Values estimated by a neural network (not simulated directly):

Calculations on tetragonal NiCdCa14O16 (P4/mmm) with ML-r²SCAN+U yield a vibrational free energy (600 K) of -62 meV/atom.